film of NaMgAs(101) on Mg3P2(110); ML-r2SCAN+rVV10 (remark: this method failed a lab check); work of separation W_sep: 0.84 J m-2
CaGe3Se6 (#146); ML-r²SCAN; optical permittivity ε_opt: 10.0
CePbBi2Te5 (#156); ML-r²SCAN; modulus of rigidity: 12.5 GPa
Fe7Si2Ni3SnPd4 (#2); ML-r²SCAN; modulus of rigidity: 52 GPa
P63/m Ca5P3O12F(11-20) on Fd-3m C(110); ML-r2SCAN+rVV10 with HSE06 band edges; VBO (Ca5P3O12F relative to C): -1.40 eV
film of Si(100) on PoO2(110); ML-r2SCAN+rVV10 (remark: this method failed a lab check); work of separation W_sep: 2.77 J m-2
a-Ba0.58Ti0.22W0.2O1.62; ML-r2SCAN with HSE06's shift (remark: a learned potential made the glass; this method failed a lab check); predicted Eg (Tauc): 4.65 eV
LiAlTe2 (I-42d), Ni on Li's site; ML-HSE (remark: further charges may be stable); transition level ε(0/−) measured from the VBM: 2.53 eV
SrY4Al11Cu20(010) surface (#8); ML-r²SCAN; specific surface energy: 1.51 J m-2
Y2SiO4 (#70); ML-HSE; predicted band-gap energy: 1.51 eV
AgTl2AsBr6 (#1); ML-r2SCAN+rVV10; electron effective mass m*: 0.82 m₀
a-Ta0.3As0.47Se0.23; ML-r2SCAN+rVV10 (remark: a learned potential made the glass); formation energy: -0.40 eV per atom
β-Ga2O3/β-Al0.25Ga1.75O3 on β-AlIn0.5Ga0.5O3(−201); an ML model of a dielectric-dependent hybrid+SOC (remark: this method failed a lab check); VBO (β-Ga2O3 relative to β-Al0.25Ga1.75O3): 0.01 eV
Ga0.5In0.5P/Zn0.4375Hg0.5625Se heterojunction, strained to InP (001); ML-HSE06+SOC (remark: this method failed a lab check); VBO (In0.5Ga0.5P relative to Hg0.5625Zn0.4375Se): 0.10 eV
SrCa2Ni9 (#166); ML-r²SCAN; ħω_p: 2.93 eV
Li2Sn7N12 (#4), neutral vacancy on the N sublattice (V_N), N-rich conditions; ML-r²SCAN; formation energy E_f: -0.37 eV